Rough figures, taken from calculations and perturbed at random

4H-SiC, interstitial H atom paired with an interstitial H atom | approximate HSE06 | transition level above valence band (0/-2): 2.64 eV
alpha-Al₂O₃, C-for-O substitution paired with a C-for-O substitution | approximate HSE06 (remark: a level of C_O–C_O may be missing) | transition level above valence band (+1/0): 4.14 eV
alpha-quartz SiO₂ (space group P3₂21), Ga-for-Si substitution paired with a C-for-O substitution | approximate HSE06 (remark: C_O–Ga_Si can rearrange into a lower defect) | transition level above valence band (-1/-2): 6.08 eV
m-HfO₂, Sn-for-Hf substitution paired with a Ba-for-Hf substitution | approximate HSE06 (remark: the host may rearrange around Ba_Hf–Sn_Hf(+1); a lower state of Ba_Hf–Sn_Hf(+1) may be missing; the host may rearrange around Ba_Hf–Sn_Hf(0)) | transition level above valence band (+1/0): 0.78 eV
rhombohedral perovskite AlLaO₃, O vacancy paired with a F-for-O substitution | approximate HSE06 | transition level above valence band (+3/+2): 3.64 eV
hexagonal GeO₂, oxygen divacancy | approximate HSE06 (remark: v_O–v_O(+2) may not be converged) | transition level above valence band (+2/0): 2.79 eV
diamond cubic Si (space group Fd3̄m), interstitial Mn atom paired with B on a lattice site | approximate HSE06 (remark: at or just beyond a band edge in HSE06) | transition level above valence band (0/-1): 1.22 eV
C-type Sc₂O₃, Sc vacancy paired with a Si-for-Sc substitution | approximate HSE06 (remark: the host may rearrange around Si_Sc–v_Sc(+2); the host may rearrange around Si_Sc–v_Sc(+1)) | transition level above valence band (+2/+1): 0.73 eV
ZnGaInO₄ (space group P2/m), Ga vacancy paired with a Sn-for-In substitution, compositionally ordered alloy | approximate HSE06 (remark: the host may rearrange around Sn_In–v_Ga(+1)) | transition level above valence band (+1/-1): 0.92 eV
2H-MoS₂, Nb-for-Mo substitution paired with a C-for-S substitution | approximate HSE06 | transition level above valence band (-1/-2): 1.03 eV
wurtzite GaN, interstitial H atom paired with a F-for-N substitution | approximate HSE06 | transition level above valence band (+3/+1): 1.17 eV
β-Ga₂O₃ (space group C2/m), Zr-for-Ga substitution paired with a S-for-O substitution | approximate HSE06 | transition level above valence band (+3/+1): 1.46 eV
CuAu-type GaInAs₂, As vacancy paired with a Si-for-In substitution, compositionally ordered alloy | approximate HSE06 (remark: the host may rearrange around Si_In–v_As(0)) | transition level above valence band (+2/0): 1.11 eV
c-In₂O₃, interstitial H atom paired with a Mo-for-In substitution | approximate HSE06 | transition level above valence band (+3/+2): 2.27 eV
zinc-blende ZnSe, Li-for-Zn substitution paired with a Li-for-Zn substitution | approximate HSE06 | transition level above valence band (0/-2): 0.34 eV
cubic Y2O3 (space group Ia-3), Ge on Y's site | approximate HSE06 (remark: some electrons of Ge_Y(-2) may be the host's own; some electrons of Ge_Y(-3) may be the host's own) | transition level above valence band (-2/-3): 5.15 eV
monoclinic ZrO2 (space group P21/c), Ga on Zr's site next to Hf on Zr's site | approximate HSE06 (remark: the host may rearrange around Ga_Zr–Hf_Zr(+1); the host may rearrange around Ga_Zr–Hf_Zr(+2)) | transition level above valence band (+2/+1): 0.63 eV
α-CaF₂, O-for-F substitution | approximate HSE06 (remark: the host may rearrange around O_F(+2); the host may rearrange around O_F(+1)) | transition level above valence band (+2/+1): 0.9 eV
wurtzite AlN, Cd-for-Al substitution | approximate HSE06 | transition level above valence band (+1/0): 0.31 eV
hexagonal La2O3 (space group P-3m1), Hf on La's site next to Si on La's site | approximate HSE06 (remark: the host may rearrange around Hf_La–Si_La(0); Hf_La–Si_La(-2) has rearranged away from the named sites; the host may rearrange around Hf_La–Si_La(-2)) | transition level above valence band (0/-2): 4.8 eV
ZrHfO₄ (space group Pc), interstitial H atom paired with a La-for-Zr substitution, compositionally ordered alloy | approximate HSE06 | transition level above valence band (+1/0): 0.94 eV
beta-Si3N4 (space group P63/m), vacancy of N next to a vacancy of Si | approximate HSE06 (remark: v_N–v_Si(-4) may not be converged; at or just beyond a band edge in HSE06) | transition level above valence band (-3/-4): 6.36 eV
HfSiO₄ (space group I4₁/amd), Si-on-Hf antisite defect paired with a P-for-Si substitution | approximate HSE06 (remark: P_Si–Si_Hf(-4) may not be converged; P_Si–Si_Hf(-5) can rearrange into a lower defect; P_Si–Si_Hf(-5) may not be converged; the host may rearrange around P_Si–Si_Hf(-4)) | transition level above valence band (-4/-5): 6.56 eV
zinc-blende SiGe (space group F4̄3m), Si vacancy paired with a C-for-Si substitution, compositionally ordered alloy | approximate HSE06 (remark: C_Si–v_Si(+2) can rearrange into a lower defect; C_Si–v_Si can rearrange into a lower defect; at or just beyond a band edge in HSE06) | transition level above valence band (+2/+1): -0.08 eV
diamond-cubic Ge (space group Fd3̄m), interstitial Li atom paired with C on a lattice site | approximate HSE06 (remark: the host may rearrange around C_Ge–Li_i(-1); at or just beyond a band edge in HSE06) | transition level above valence band (+1/-1): 0.79 eV
zinc-blende GaAs, Zn-for-Ga substitution paired with a Ga-on-As antisite defect | approximate HSE06 | transition level above valence band (0/-1): -0.42 eV
zinc-blende InP, P vacancy paired with a S-for-P substitution | approximate HSE06 (remark: the host may rearrange around S_P–v_P(0)) | transition level above valence band (+2/0): 1.08 eV
2H-WS₂ (space group P6₃/mmc), O-for-S substitution paired with a Cl-for-S substitution | approximate HSE06 | transition level above valence band (+1/0): 1.05 eV
cubic BN, Mg-for-B substitution paired with a C-for-B substitution | approximate HSE06 | transition level above valence band (+1/0): 0.1 eV
wurtzite ZnO (space group P63mc), N on O's site next to a vacancy of Zn | approximate HSE06 (remark: N_O–v_Zn(+3) can rearrange into a lower defect; N_O–v_Zn can rearrange into a lower defect) | transition level above valence band (+3/+1): 0.64 eV
MgO (space group Fm3̄m), O vacancy paired with an Al-for-Mg substitution | approximate HSE06 | transition level above valence band (+3/+2): 2.68 eV
rutile SnO₂ (space group P4₂/mnm), Zn-for-Sn substitution | approximate HSE06 | transition level above valence band (+1/0): 0.5 eV